All values below are estimates from a machine-learned model of what the named method would give, not calculations or measurements. Some random noise has been added.

Within the estimated DFT-HSE06 approximation, the total complex binding energy (summed formation energies of the neutral constituents minus that of the neutral cluster) for a monovacancy with one Be and three Se substituted in its first shell in Ge takes the value 7.2 eV.
Based on estimated DFT-HSE06, the binding energy (positive if they attract) (between neutral defects) for the (La_Ge–V_Ge) defect complex in zinc-blende Si0.5Ge0.5 (alloy in an ordered configuration) is estimated at 3.4 eV.
Estimated DFT-HSE06 predicts the E_bind for neutral pair from neutral constituents (positive means attraction) for zirconium in an interstitial position paired with scandium in an interstitial position in silicon to be about 1.6 eV.
Method: estimated DFT-HSE06; property: interstitial detachment energy (cost of moving the added interstitial far from the cluster, all species neutral); structure: a complex of one vacancy and one B on adjoining lattice sites in Si-I after capturing interstitial Cl; value: about 4.75 eV.
At the estimated DFT-HSE06 level, the binding energy of the complex for neutral pair from neutral constituents (positive means attraction) for an In_Si-W_Ge pair in zinc-blende SiGe (ordered mixed crystal) is 0.4 eV.
Note on a B_i-Ru_i pair in Si-I: binding energy Eb (> 0 is attractive) for neutral defects with estimated DFT-HSE06 is about 1.89 eV.
The estimated DFT-HSE06 result for the association energy (neutral defects, positive means attraction) of the Li–W complex (Li(Si)–W(Si)) in zinc blende SiGe (chemically ordered alloy) is 0.6 eV.
The binding energy (positive if they attract) (between neutral defects) obtained with estimated DFT-HSE06 for the antimony-antimony pair (Sb_Si–Sb_Si) in Si-I is about -0.4 eV.
The table lists the estimated DFT-HSE06 interstitial-to-cluster binding energy for one Zn atom in an interstitial position trapped by a vacancy decorated with four Bi on adjacent substitutional sites in Ge (remark: all defects neutral) as about 1.4 eV.
